Estimated by a model fitted to DFT

With ML-HSE06, we obtain for Mg on Si's site next to interstitial Cu in α-quartz SiO2 (P3221) (remark: shallow levels aren't counted) an E(+1/0) - E_VBM of 2.43 eV.

Calculations on a boron dopant on a silicon site next to a fluorine dopant on a carbon site (B_Si–F_C) in 4H-SiC with estimated HSE06 yield an Eb for B_Si⁻¹ + F_C⁺¹ → (B_Si-F_C)⁰ (energy released on pairing) of 1.64 eV.

Calculations on a germanium dopant on a lanthanum site next to a phosphorus dopant on a lanthanum site (Ge_La–P_La) in hexagonal La2O3 (P-3m1) with ML-predicted HSE06 (remark: shallow levels aren't counted) yield an E(−1/−3) - E_VBM of 4.38 eV.

Calculations on Sn on Ga's site next to interstitial As in zinc-blende GaAs (F-43m) with ML-predicted HSE06 yield an Eb for neutral defects (energy released on pairing) of 0.91 eV.

With surrogate HSE06, we obtain for a cadmium dopant on a zinc site next to interstitial sodium (Cd_Zn–Na_i) in cubic ZnTe an Eb for Cd_Zn⁰ + Na_i⁺¹ → (Cd_Zn-Na_i)⁺¹ (energy released on pairing) of 0.11 eV.

Calculations on a silicon dopant on a boron site next to interstitial nitrogen (Si_B–N_i) in c-BAs with ML-HSE06 yield an Eb for neutral defects (energy released on pairing) of 1.93 eV.

With ML-predicted HSE06, we obtain for a silicon dopant on a hafnium site next to interstitial beryllium (Si_Hf–Be_i) in baddeleyite-type HfO2 an Eb for Si_Hf⁻² + Be_i⁰ → (Si_Hf-Be_i)⁻² (energy released on pairing) of 1.38 eV.

With ML-predicted HSE06, we obtain for a tungsten dopant on a scandium site next to a zirconium dopant on a scandium site (W_Sc–Zr_Sc) in cubic Sc2O3 (Ia-3) (remark: shallow levels aren't counted) an E(+4/+3) - E_VBM of 2.11 eV.

With ML-HSE06, we obtain for substitutional carbon next to substitutional oxygen (C_Si–O_Si) in diamond cubic Si (Fd-3m) an Eb for C_Si⁰ + O_Si⁰ → (C_Si-O_Si)⁰ (energy released on pairing) of 1.15 eV.

With surrogate HSE06, we obtain for Ca on Y's site next to Li on Y's site in cubic Y2O3 (Ia-3) (remark: shallow levels aren't counted) an E(−2/−3) - E_VBM of 1.75 eV.

Calculations on a calcium dopant on an aluminum site next to a fluorine dopant on an oxygen site (Ca_Al–F_O) in alpha-Al2O3 (R-3c) with ML-estimated HSE06 (remark: shallow levels aren't counted) yield an E(0/−2) - E_VBM of 7.73 eV.

Calculations on a nickel dopant on a gallium site next to interstitial hydrogen (Ni_Ga–H_i) in α-GaN with ML-HSE06 yield an Eb for Ni_Ga⁰ + H_i⁺¹ → (Ni_Ga-H_i)⁺¹ (energy released on pairing) of 0.51 eV.

Calculations on an aluminum dopant on a silicon site next to a carbon dopant on an oxygen site (Al_Si–C_O) in zircon-type HfSiO4 with surrogate HSE06 (remark: shallow levels aren't counted) yield an E(+3/+2) - E_VBM of 2.91 eV.

With surrogate HSE06, we obtain for a nitrogen dopant on an oxygen site next to interstitial fluorine (N_O–F_i) in rutile GeO2 (P42/mnm) (remark: shallow levels aren't counted) an E(0/−1) - E_VBM of 1.54 eV.

With ML-predicted HSE06, we obtain for a strontium dopant on a cerium site next to a zinc dopant on a cerium site (Sr_Ce–Zn_Ce) in ceria (CeO2) (Fm-3m) (remark: shallow levels aren't counted) an E(+1/0) - E_VBM of 0.55 eV.

With surrogate HSE06, we obtain for a potassium dopant on a silicon site next to interstitial copper (K_Si–Cu_i) in N2 O1 Si2 (Cmc21) an Eb for neutral defects (energy released on pairing) of 5.79 eV.

Calculations on zirconium diffusing interstitially in cuprite Cu2O (Pn-3m) (q = +2) with ML-estimated r²SCAN yield a migration barrier of 0.74 eV.

With ML-HSE06, we obtain for a beryllium dopant on a molybdenum site next to a tin dopant on a molybdenum site (Be_Mo–Sn_Mo) in 2H-MoS2 (P63/mmc) an Eb for neutral defects (energy released on pairing) of 0.67 eV.

Calculations on interstitial Na next to interstitial O in β-Si3N4 (P63/m) with surrogate HSE06 yield an Eb for Na_i⁺¹ + O_i⁰ → (Na_i-O_i)⁺¹ (energy released on pairing) of 0.55 eV.

Calculations on a lithium dopant on a zirconium site next to interstitial cobalt (Li_Zr–Co_i) in monoclinic ZrO2 (P21/c) with estimated HSE06 yield an Eb for Fermi energy at mid-gap (energy released on pairing) of 2.41 eV.

Calculations on an antimony dopant on a zinc site next to a sulfur vacancy (Sb_Zn–V_S) in zincblende ZnS (F-43m) with estimated HSE06 yield an Eb for Fermi energy at mid-gap (energy released on pairing) of 1.2 eV.

Calculations on Ge on B's site next to Y on B's site in h-BN (P63/mmc) with ML-HSE06 (remark: shallow levels aren't counted) yield an E(0/−1) - E_VBM of 3.37 eV.

Calculations on As on O's site next to Sn on Mg's site in MgO (Fm-3m) with ML-estimated HSE06 yield an Eb for As_O⁻¹ + Sn_Mg⁺² → (As_O-Sn_Mg)⁺¹ (energy released on pairing) of 1.99 eV.

With estimated HSE06, we obtain for a fluorine dopant on an oxygen site next to a sodium dopant on a gallium site (F_O–Na_Ga) in beta-Ga2O3 (C2/m) an Eb for F_O⁺¹ + Na_Ga⁰ → (F_O-Na_Ga)⁺¹ (energy released on pairing) of 0.96 eV.

With ML-r²SCAN, we obtain for Ti migration by the interstitial mechanism in SnO2 (P42/mnm) (rutile, charge +1) a migration barrier of 1.1 eV.

Calculations on an arsenic dopant on a phosphorus site next to a strontium dopant on an indium site (As_P–Sr_In) in cubic InP (F-43m) with ML-predicted HSE06 yield an Eb for Fermi energy at the valence band edge (energy released on pairing) of 0.21 eV.

With ML-estimated HSE06, we obtain for Na on W's site next to a vacancy of W in 2H-WSe2 (P63/mmc) an Eb for Fermi energy at the valence band edge (energy released on pairing) of 2.57 eV.

Calculations on an oxygen dopant on a tellurium site next to interstitial copper (O_Te–Cu_i) in zincblende CdTe with ML-predicted HSE06 yield an Eb for Fermi energy at mid-gap (energy released on pairing) of 0.14 eV.

With ML-HSE06, we obtain for a sulfur dopant on an oxygen site next to a zirconium dopant on a zinc site (S_O–Zr_Zn) in zincite (ZnO) an Eb for S_O⁰ + Zr_Zn⁺² → (S_O-Zr_Zn)⁺² (energy released on pairing) of -0.23 eV.

With ML-r²SCAN, we obtain for platinum diffusing interstitially in tetragonal SnO (P4/nmm) (q = 0) a migration barrier of 0.87 eV.

Calculations on substitutional chlorine next to the vacancy (Cl_Ge–V_Ge) in diamond-cubic Ge (Fd-3m) with estimated HSE06 yield an Eb for Cl_Ge⁺¹ + V_Ge⁻¹ → (Cl_Ge-V_Ge)⁰ (energy released on pairing) of 3.23 eV.

With ML-predicted HSE06, we obtain for a beryllium dopant on an aluminum site next to a sodium dopant on an aluminum site (Be_Al–Na_Al) in wurtzite AlN an Eb for neutral defects (energy released on pairing) of 0.83 eV.